* amorphous Ge43Te46Se11: an ML model of a learned potential mass density ρ_m 5.24 g/cm³
* Ni3Si in P-421m: ML-DFT (PBEsol) K_0 236 GPa
* melt-quenched amorphous Sn₀.₆₈Ga₀.₂₃Zn₀.₀₉O₁.₇₉₅: ML-r2SCAN+rVV10 (remark: a learned potential made the glass) elastic modulus 128 GPa
* largely disordered Cd₃Ru gate electrode on a-Al₂O₃, interfacial oxygen 7 nm⁻²: ML-DFT (r2SCAN) (remark: a learned potential made the glass; this method failed a lab check) EWF 5.25 eV
* melt-quenched amorphous SiAlPOxNy (Si:Al:P = 79:12:9, O:N = 78:22): ML-DFT (r2SCAN) (remark: a learned potential made the glass) ε(0) 5.05
* GaGeTe in R-3m, N on Te's site: ML-hybrid DFT (HSE06) (remark: further charges may be stable) acceptor level (0/−) above E_v 0.04 eV
* amorphous Ga42Si10Se48: an ML model of a learned potential mass density ρ_m 4.38 g/cm³
* Sm₂O₂(CO₃) in C2/c, No. 15, (112̄) face: ML-DFT (r2SCAN) (remark: 4f levels left out) ionization potential (IP) 6.12 eV
* bilayer CrTe2: ML-r2SCAN+rVV10 (remark: this method failed a lab check) work of separation W_sep 0.509 J/m²
* crystalline PbC gate electrode on a-SiO₂: ML-DFT (r2SCAN) (remark: a learned potential made the glass) work per unit area to separate the interface without relaxation 0.37 J/m²
* TbCeIr₂O₆(100) in C2/m, No. 12: ML-DFT (r2SCAN) surface energy γ 1.22 J/m²
* InGaSb (In content 31.25%)/In₀.₃₇₅Al₀.₆₂₅As₀.₆₂₅Sb₀.₃₇₅ heterojunction, strained to GaSb (001): ML-HSE06 + spin-orbit coupling (remark: this method failed a lab check) CBO (In₀.₃₇₅Al₀.₆₂₅As₀.₆₂₅Sb₀.₃₇₅ − In₀.₃₁₂₅Ga₀.₆₈₇₅Sb) 0.11 eV
* SrZrO₃/K₀.₅Na₀.₅Ta₀.₅Nb₀.₅O₃ heterojunction, strained to PbZr₀.₅Ti₀.₅O₃ (001): an ML model of a dielectric-dependent hybrid + spin-orbit coupling (remark: this method failed a lab check) CBO (K₀.₅Na₀.₅Ta₀.₅Nb₀.₅O₃ − SrZrO₃) -2.14 eV
* Y₂CoF₈(111̄) in C2/m, No. 12, from the bulk band edges: ML-hybrid DFT (HSE06) ionization potential (IP) 7.78 eV
* KLaScTaO6 in Pmm2: ML-DFT (r2SCAN) formation enthalpy -3.40 eV per atom
* La₂Au₄O₅ in Pnna, No. 52: ML-B3LYP formation enthalpy -1.68 eV per atom
* TiTa₂Sb₂Ni₁₄S(001) in I4̄m2, No. 119: ML-DFT (r2SCAN) r²SCAN adsorption energy of O 1.84 eV
* P-3m1 HfS2(0001) on I-42m Cu2ZnGeS4(110): ML-r2SCAN+rVV10 with HSE06 band edges VBO (HfS₂ − Cu₂ZnGeS₄) -0.74 eV
* In₀.₅Ga₀.₅As₀.₅Sb₀.₅/Hg₀.₅Cd₀.₂₅Mg₀.₂₅Se heterojunction, strained to In₀.₈₇₅Al₀.₁₂₅As (001): ML-HSE06 + spin-orbit coupling (remark: this method failed a lab check) CBO (Hg₀.₅Cd₀.₂₅Mg₀.₂₅Se − In₀.₅Ga₀.₅As₀.₅Sb₀.₅) -0.44 eV
* Cs₄LiCl₆ in P4/mnc, No. 128: ML-hybrid DFT (HSE06) predicted band gap 0.77 eV
* Ni3In2Ga in P6/mmm: ML-DFT (r2SCAN) formation enthalpy -0.23 eV per atom
* fcc Cu(100) on top of enargite Cu₃AsS₄(010): ML-r2SCAN+rVV10 with HSE06 band edges (remark: this method failed a lab check) electron injection barrier 0.40 eV
* K₂LiVB₂O₇ in P1̄, No. 2: ML-DFT (r2SCAN) formation enthalpy -2.53 eV per atom
* Ba₂ZnHfS₅ in Cmc2₁, No. 36: ML-r2SCAN+rVV10 K_0 49.7 GPa